Estimated by a model fitted to DFT

| Compound | Symmetry | Case | Method | Remark | Result |
|---|---|---|---|---|---|
| α-Al2O3 | R-3c | Be on Al's site next to Zn on Al's site | ML-predicted HSE06 | shallow levels aren't counted | (-/2-) CTL above the VBM 1.85 eV |
| wurtzite GaN | P6_3mc | Li(i)–V(Ga) complex | estimated HSE06 | shallow levels aren't counted | (0/-) CTL above the VBM 1.05 eV |
| Si-I | - | defect pair of interstitial vanadium and interstitial Cu | ML-estimated HSE06 | - | binding energy (isolated defects minus complex) for E_F = E_v + E_g/2 0.18 eV |
| SiC | P6_3mc | Lu hopping between interstitial positions, 4H, q=+3 | ML-predicted r²SCAN | - | migration barrier 1.97 eV |